Estimates, from a fitted model

# ML-estimated Debye temperature [K]; ML-estimated shear modulus [GPa]
Zr$_{2}$Co$_{3}$B: 440 90
EuCrFeGe2: 300 52
YPPt$_{3}$: 230 61
Sr2CuTe0.97W0.03O6: 390 52
BaSiSb: 220 24
YbSn$_{8}$Fe$_{4}$: 280 47
Sr$_{2}$Os$_{2}$O$_{7}$: 400 65
Na$_{1.52}$Al$_{0.98}$Si$_{0.48}$Ga$_{0.014}$: 350 17
Fe$_{0.55}$Co$_{0.45}$As$_{2}$: 470 100
BiSI$_{0.6}$Br$_{0.4}$: 140 13
ScTiNb: 290 33
CeCrSi₃: 370 71
Zr$_{0.07}$Pt$_{0.93}$ (space group #225): 240 71
Eu$_{3}$(B$_{3}$Ru$_{4}$)$_{2}$: 350 90
Ba$_{3}$CaRhO$_{6}$: 320 45
SnBiS3: 210 21
YNb$_{5.95}$Ti$_{0.05}$Sn$_{6}$ (space group #191): 360 75
Sm2Hf2O7: 460 90
Sc$_{2.46}$Si$_{2}$Sn$_{0.54}$: 460 65
Gd$_{3}$Pt (space group #62): 160 20
CeAlSi$_{0.76}$Ge$_{0.24}$: 390 56
Ga0.3In1.7RbS3.5: 200 13
LiSn$_{2}$As$_{2}$: 230 24
Mg$_{7}$MnN$_{4}$: 630 72